Estimated by a model fitted to DFT

Compound; Functional; Remark; Work of separation [J/m²]
Ru(0001) on CaWO4(112) (scheelite structure); ML-estimated r2SCAN+rVV10; this method failed a lab check: a work of adhesion's change between two substrates; 0.94
cubic InAs(111)A covered by trigonal Se(101̄0); ML-estimated r2SCAN+rVV10; -; 0.78
cubic perovskite SrMnO₃(110) covered by cubic Si(110); ML-estimated r2SCAN+rVV10; -; 2.54
TiN(001) on WO3(010) (monoclinic tungsten trioxide structure); ML-estimated r2SCAN+rVV10; this method failed a lab check: a work of adhesion's change between two substrates; 1.24